Machine-learning estimates, not calculations

ML-estimated HSE06 predicts that Cd on Al's site next to Fe on Al's site in α-Al2O3 (remark: shallow levels aren't counted) has a charge transition level (-2/-3) below the conduction band minimum of 0.24 eV.

ML-estimated HSE06 gives Zn occupying one Ge site next to S on the Ge sublattice in diamond-cubic Ge a binding energy when E_F lies at mid-gap of 1.64 eV.

estimated HSE06 predicts that O substituting for As as a nearest neighbour of an extra Fe atom between lattice sites in zinc-blende GaAs (remark: shallow levels aren't counted) has a 0/-1 level, VBM-referenced of 1.04 eV.

ML-predicted HSE06 gives the Al_Hf-Be_i pair in HfO2 (Pca21) a binding energy when E_F lies at the host's own trapped hole's level of 0.5 eV.